Within ML-r²SCAN, a neutral strontium-site vacancy (V_Sr) in Sn1 Sr2 (space group No. 229) (Sr-rich) is found to have an E_f of 1.79 eV.
A neutral Sb vacancy in MgPd2Sb (space group Fm-3m) (Sb-rich) was studied in ML-r²SCAN+rVV10, where its E_f equals 1.24 eV.
Within ML-r²SCAN, a neutral oxygen-site vacancy (V_O) in O3 Rh1 Tl3 (space group No. 11) (O-rich) is found to have an E_f of 2.60 eV.
Within ML-r²SCAN+rVV10, a neutral zinc-site vacancy (V_Zn) in S2 Se1 Zn3 (space group No. 156) (Zn-rich) is found to have an E_f of 3.80 eV.
Within ML-r²SCAN+U+rVV10, a neutral oxygen-site vacancy (V_O) in Mg1 Mn1 O7 P2 (space group No. 2) (O-rich) is found to have an E_f of 4.68 eV.
A neutral silicon-site vacancy (V_Si) in Ag8 Cd4 S15 Se1 Si4 (space group No. 8) (Si-rich) was studied in ML-r²SCAN, where its E_f equals 4.37 eV.
A neutral Li vacancy in Li8TaSb7O24 (space group R3) (Li-rich) was studied in ML-r²SCAN, where its E_f equals 5.67 eV.
Within ML-r²SCAN+rVV10, a neutral silver-site vacancy (V_Ag) in Ag2 Cs1 K2 Li1 Sb2 (space group No. 2) (Ag-rich) is found to have an E_f of 1.03 eV.
A neutral tellurium-site vacancy (V_Te) in Cs2 Ge1 Te4 (space group No. 62) (Te-rich) was studied in ML-r²SCAN+rVV10, where its E_f equals 0.84 eV.
Within ML-r²SCAN+D4, a neutral S vacancy in Ag2MgSiTeS3 (space group Cm) (S-rich) is found to have an E_f of 2.41 eV.
A neutral germanium-site vacancy (V_Ge) in Cr1 Ge1 Se1 (space group No. 129) (Ge-rich) was studied in ML-r²SCAN, where its E_f equals 0.72 eV.
Within ML-r²SCAN, a neutral oxygen-site vacancy (V_O) in Cd1 O14 Pb3 Zr4 (space group No. 227) (O-rich) is found to have an E_f of 0.12 eV.
A neutral magnesium-site vacancy (V_Mg) in Ge8 In1 Mg3 Sr8 (space group No. 160) (Mg-rich) was studied in ML-r²SCAN, where its E_f equals 1.46 eV.
A neutral scandium-site vacancy (V_Sc) in Lu2 Sc4 Se3 Te6 (space group No. 3) (Sc-rich) was studied in ML-r²SCAN+rVV10, where its E_f equals 5.57 eV.
Within ML-r²SCAN, a neutral calcium-site vacancy (V_Ca) in Al1 Ca2 Co3 Rh2 Sn4 (space group No. 123) (Ca-rich) is found to have an E_f of 2.78 eV.
Within ML-r²SCAN, a neutral oxygen-site vacancy (V_O) in C2 Ca3 Ge7 O22 Sn1 (space group No. 194) (O-rich) is found to have an E_f of 3.06 eV.